Crystal; Functional; Remark; Result
junction between β-In0.25Al0.75GaO3 and β-Al0.5In0.25Ga1.25O3 on a (010) β-AlIn0.5Ga0.5O3 substrate; an ML model of a dielectric-dependent hybrid with spin–orbit coupling; this method failed a lab check; Ev(β-Al0.75In0.25GaO3) - Ev(β-Al0.5In0.25Ga1.25O3) -0.08 eV
junction between PbGe0.75Ti0.25O3 and NaNbO3 on a (001) SrSnO3 substrate; an ML model of a dielectric-dependent hybrid with spin–orbit coupling; this method failed a lab check; Ev(PbTi0.25Ge0.75O3) - Ev(NaNbO3) 0.70 eV
junction between β-Ga1.5Al0.5O3 and β-Al0.25In0.25Ga1.5O3 on a (−201) β-Al0.5In0.5GaO3 substrate; an ML model of a dielectric-dependent hybrid with spin–orbit coupling; this method failed a lab check; Ev(β-Al0.5Ga1.5O3) - Ev(β-Al0.25In0.25Ga1.5O3) -0.05 eV
junction between β-Ga1.5In0.5O3 and β-AlGaO3 on a (010) β-Al0.25Ga1.75O3 substrate; an ML model of a dielectric-dependent hybrid with spin–orbit coupling; this method failed a lab check; Ev(β-In0.5Ga1.5O3) - Ev(β-AlGaO3) 0.06 eV
junction between Sr0.5Pb0.5Zr0.75Ti0.25O3 and AgNb0.75Ta0.25O3 on a (001) K0.5Na0.5Ta0.5Nb0.5O3 substrate; an ML model of a dielectric-dependent hybrid with spin–orbit coupling; this method failed a lab check; Ev(Sr0.5Pb0.5Zr0.75Ti0.25O3) - Ev(AgTa0.25Nb0.75O3) 0.32 eV
junction between SrTiO3 and SrSnO3 on a (001) SrHf0.5Sn0.5O3 substrate; an ML model of a dielectric-dependent hybrid with spin–orbit coupling; this method failed a lab check; Ev(SrTiO3) - Ev(SrSnO3) 1.04 eV
junction between Pb0.5Sr0.5SnO3 and Ba0.5Ca0.5Sn0.75Ti0.25O3 on a (001) SrTiO3 substrate; an ML model of a dielectric-dependent hybrid with spin–orbit coupling; this method failed a lab check; Ev(Sr0.5Pb0.5SnO3) - Ev(Ba0.5Ca0.5Sn0.75Ti0.25O3) 1.16 eV
junction between SrSnO3 and SrZrO3 on a (001) KTaO3 substrate; an ML model of a dielectric-dependent hybrid with spin–orbit coupling; this method failed a lab check; Ev(SrSnO3) - Ev(SrZrO3) -0.23 eV
junction between β-Al1.25In0.5Ga0.25O3 and β-Ga0.5Al1.5O3 on a (−201) β-Al0.75In0.25GaO3 substrate; an ML model of a dielectric-dependent hybrid with spin–orbit coupling; this method failed a lab check; Ev(β-Al1.25In0.5Ga0.25O3) - Ev(β-Al1.5Ga0.5O3) 0.49 eV
junction between LaIn0.75Sc0.25O3 and LaScO3 on a (001) BaHf0.75Sn0.25O3 substrate; an ML model of a dielectric-dependent hybrid with spin–orbit coupling; this method failed a lab check; Ev(LaSc0.25In0.75O3) - Ev(LaScO3) 0.07 eV
junction between LaInO3 and PbSnO3 on a (001) PbTiO3 substrate; an ML model of a dielectric-dependent hybrid with spin–orbit coupling; this method failed a lab check; Ev(LaInO3) - Ev(PbSnO3) -0.29 eV
NaSbO3/LaScO3 on SrTiO3(001); an ML model of a dielectric-dependent hybrid with spin–orbit coupling; this method failed a lab check; Ev(NaSbO3) - Ev(LaScO3) -0.92 eV
junction between β-Ga1.5Al0.5O3 and β-AlGa0.5In0.5O3 on a (001) β-AlIn0.25Ga0.75O3 substrate; an ML model of a dielectric-dependent hybrid with spin–orbit coupling; this method failed a lab check; Ev(β-Al0.5Ga1.5O3) - Ev(β-AlIn0.5Ga0.5O3) -0.05 eV
junction between Pb0.5Ba0.5HfO3 and AgTaO3 on a (001) PbSnO3 substrate; an ML model of a dielectric-dependent hybrid with spin–orbit coupling; this method failed a lab check; Ev(Ba0.5Pb0.5HfO3) - Ev(AgTaO3) -0.06 eV
β-Al1.25In0.5Ga0.25O3/β-Al1.25Ga0.75O3 on β-Al0.5Ga1.5O3(−201); an ML model of a dielectric-dependent hybrid with spin–orbit coupling; this method failed a lab check; Ev(β-Al1.25In0.5Ga0.25O3) - Ev(β-Al1.25Ga0.75O3) 0.47 eV
junction between AgNbO3 and Ba0.5Ca0.5Sn0.75Ti0.25O3 on a (001) SrSn0.5Ti0.5O3 substrate; an ML model of a dielectric-dependent hybrid with spin–orbit coupling; this method failed a lab check; Ev(AgNbO3) - Ev(Ba0.5Ca0.5Sn0.75Ti0.25O3) 1.25 eV
BiAl0.75Sc0.25O3/La0.5Y0.5Al0.25Lu0.75O3 on GdScO3(001); an ML model of a dielectric-dependent hybrid with spin–orbit coupling; this method failed a lab check; Ev(BiAl0.75Sc0.25O3) - Ev(La0.5Y0.5Al0.25Lu0.75O3) 0.16 eV
junction between Bi0.5La0.5ScO3 and SrZrO3 on a (001) BaZr0.75Hf0.25O3 substrate; an ML model of a dielectric-dependent hybrid with spin–orbit coupling; this method failed a lab check; Ev(La0.5Bi0.5ScO3) - Ev(SrZrO3) 0.98 eV
junction between Ba0.5Pb0.5Hf0.75Sn0.25O3 and SrZrO3 on a (001) KTa0.75Sb0.25O3 substrate; an ML model of a dielectric-dependent hybrid with spin–orbit coupling; this method failed a lab check; Ev(Ba0.5Pb0.5Hf0.75Sn0.25O3) - Ev(SrZrO3) 0.84 eV
junction between β-AlGaO3 and β-AlGa0.75In0.25O3 on a (001) β-Al0.5Ga1.5O3 substrate; an ML model of a dielectric-dependent hybrid with spin–orbit coupling; this method failed a lab check; Ev(β-AlGaO3) - Ev(β-AlIn0.25Ga0.75O3) -0.01 eV
junction between PbTiO3 and Ba0.5Pb0.5Hf0.25Ti0.75O3 on a (001) CaZrO3 substrate; an ML model of a dielectric-dependent hybrid with spin–orbit coupling; this method failed a lab check; Ev(PbTiO3) - Ev(Ba0.5Pb0.5Hf0.25Ti0.75O3) 0.45 eV
SrZrO3/KNbO3 on La0.5Y0.5ScO3(001); an ML model of a dielectric-dependent hybrid with spin–orbit coupling; this method failed a lab check; Ev(SrZrO3) - Ev(KNbO3) -0.55 eV
junction between SrZrO3 and Ag0.5K0.5SbO3 on a (001) GdScO3 substrate; an ML model of a dielectric-dependent hybrid with spin–orbit coupling; this method failed a lab check; Ev(SrZrO3) - Ev(K0.5Ag0.5SbO3) -0.83 eV
junction between CaGe0.5Sn0.5O3 and Sr0.5Pb0.5Hf0.5Ti0.5O3 on a (001) KNbO3 substrate; an ML model of a dielectric-dependent hybrid with spin–orbit coupling; this method failed a lab check; Ev(CaSn0.5Ge0.5O3) - Ev(Sr0.5Pb0.5Hf0.5Ti0.5O3) -1.53 eV